Estimated by a model fitted to DFT

At the estimated hybrid DFT (HSE06) level, Hf-site Sc paired with Hf-site In in o-HfO2 (space group Pca21, #29) shows a complex binding energy (positive means attraction) for In_{Hf}^× + Sc_{Hf}^• -> (In_{Hf}–Sc_{Hf})^• of 0.75 eV.
According to ML-hybrid DFT (HSE06), interstitial Mn paired with a substitutional Te dopant in diamond cubic Si (space group Fd-3m, #227) has a complex binding energy (positive means attraction) for Te_{Si}^× + Mn_{i}^× -> (Te_{Si}–Mn_{i})^× of 0.8 eV.
According to ML-predicted hybrid DFT (HSE06), Si-site S paired with C-site B in 4H-SiC has a complex binding energy (positive means attraction) for B_{C}′ + S_{Si}^× -> (B_{C}–S_{Si})′ of 1 eV.
At the ML-hybrid DFT (HSE06) level, Al-site Ti paired with Al-site B in α-Al2O3 (space group R-3c, #167) shows a complex binding energy (positive means attraction) for Fermi energy at the conduction band edge of 0.2 eV.